Crystal & Symmetry & Theory & Remark & Result \\
\hline
Al$_{4}$Mo$_{3}$B$_{2}$ & P$\bar{1}$, no. 2 & ML-DFT (r2SCAN) & - & electron-phonon resistivity at 300 K 40.4 micro-ohm cm \\
amorphous Al38Ta34Mg28 oxide & - & ML-r2SCAN with HSE06's shift & a learned potential made the glass; this method failed a lab check & predicted Tauc bandgap E$_{g}$ 5.07 eV \\